Crystal & Space group & System & Theory & Remark & Result \\
\hline
monoclinic Bi$_3$Pd$_3$Sc$_4$Ti$_2$ & C2/m & - & ML-r²SCAN & - & formation enthalpy -0.68 eV atom⁻¹ \\
Cu (100) contact to monolayer α-In$_2$Se$_3$ (tetrahedral In down) & - & - & ML-r2SCAN+rVV10 & - & unrelaxed work of separation W$_{sep}$ 0.85 J/m2 \\
non-crystalline (SiO$_2$)$_{0.649}$(WO$_3$)$_{0.304}$(Li$_2$O)$_{0.047}$ & - & - & ML-r2SCAN+rVV10 & a learned potential made the glass & elastic modulus 48.1 GPa \\
film of Ca (111) on LiF (001) & - & - & ML-r2SCAN+rVV10 with HSE06 band edges & - & n-type barrier height 4.16 eV \\
film of Ru (0001) on TeO$_2$ (101) & - & - & ML-r2SCAN+rVV10 with HSE06 band edges & - & n-type barrier height 1.83 eV \\
Mg4MnCu4MoO12 & C2/c & (110) surface, from the bulk band edges & ML-r2SCAN+U & - & E$_{vac}$ − E$_{VBM}$ 4.49 eV \\
Cu2MgSiSe2S2 & Fmm2 & N on S's site & ML-r2SCAN with HSE06 band edges & further charges may be stable & charge-state transition level (0/−1) referenced to the VBM 0.60 eV \\
trigonal HfTe$_2$ (0001)/orthorhombic MoO$_3$ (100) interface & - & - & ML-r2SCAN+rVV10 with HSE06 band edges & this method failed a lab check & n-type barrier height 0.30 eV \\
orthorhombic Ni$_2$Pd$_5$PtSc$_4$Te$_2$ & Pnma & - & ML-r²SCAN & - & electron-phonon resistivity at 300 K 50 uOhm cm \\
Pm-3m MgPd(100) on Pnma YScO3(100) & - & - & ML-r2SCAN+rVV10 with HSE06 band edges & this method failed a lab check & n-type barrier height 2.46 eV \\
monoclinic AgF$_6$LiTc & Pc & - & ML-HSE & - & estimated bandgap energy 3.87 eV \\
monoclinic Co$_5$Ni$_7$(20-1) surface & C2/m & - & ML-r²SCAN & - & E$_{vac}$ − E$_F$ 4.84 eV \\
orthorhombic GaO$_5$ScSr$_2$ & - & lithium dopant on a strontium site ($\mathrm{Li_{Sr}}$) & ML-r2SCAN with HSE06 band edges & further charges may be stable & charge-state transition level (0/−1) referenced to the VBM 0.81 eV \\
orthorhombic BCo$_2$Si & Amm2 & - & ML-r²SCAN & - & estimated bandgap energy 0.00 eV \\
monoclinic Cu$_2$MgSe$_3$SiTe & Cm & aluminum dopant on a magnesium site ($\mathrm{Al_{Mg}}$) & ML-HSE & further charges may be stable & charge-state transition level (+1/0) referenced to the VBM 1.61 eV \\
monoclinic BLaO$_3$ & P2$_1$/m & pair of La_B and B_La antisite defects, charge: 0 & ML-r²SCAN & - & antisite pair formation energy (nearby sites) 4.79 eV \\
rhombohedral Ba$_2$GaO$_6$Ta & R-3c & - & ML-r²SCAN & without LO-TO splitting & highest phonon wavenumber at q = 0 (without LO–TO splitting) 794 1/cm \\
TaC (100) contact to monolayer WSe$_2$ & - & - & ML-r2SCAN+rVV10 & - & unrelaxed work of separation W$_{sep}$ 0.60 J/m2 \\
SrZnSe2 & I-42d & neutral Se vacancy, Se-rich & ML-r2SCAN+rVV10 & - & ΔE$_f$ 3.41 eV \\
orthorhombic F$_4$O$_2$Rb$_2$Re & Cmc2$_1$ & - & ML-r²SCAN & - & static k value 6.37 \\
In0.375Al0.625P/In0.0625Al0.25Ga0.6875As0.75P0.25 on AlAs(110) & - & - & ML-HSE06+SOC & this method failed a lab check & conduction-band edge of In$_{0.0625}$Al$_{0.25}$Ga$_{0.6875}$As$_{0.75}$P$_{0.25}$ above that of In$_{0.375}$Al$_{0.625}$P 0.12 eV \\
tetragonal Co$_2$CuPd$_5$ & I4/mmm & neutral cobalt vacancy ($\mathrm{V_{Co}}$), Co-rich & ML-r²SCAN & - & ΔE$_f$ 1.16 eV \\
LaGaO3/SrHf0.25Sn0.75O3 on BaSnO3(001) & - & - & an ML model of a dielectric-dependent hybrid+SOC & this method failed a lab check & valence-band edge of LaGaO$_3$ above that of SrHf$_{0.25}$Sn$_{0.75}$O$_3$ 0.61 eV \\
film of Sn (100) on diamond-type C (001) & - & - & ML-r2SCAN+rVV10 with HSE06 band edges & - & n-type barrier height 4.43 eV \\